Crystal; Symmetry; System; Method; Site-exchange energy for two neighboring atoms [eV]
Zr3Cu4Ge2; P-62m; Cu and Ge on each other's sites, charge: 0; ML-r2SCAN; 1.13